Surrogate-model predictions

4H-carborundum, Li interstitial adjacent to Si-site vanadium by ML-estimated HSE06 (remark: shallow levels aren't counted) => trap level Et − Ev (2+/1+) 0.63 eV
monoclinic HfO2, Se_O-Cr_i complex by estimated HSE06 (remark: shallow levels aren't counted) => ε(+3/+2) referenced to the valence band edge 2.05 eV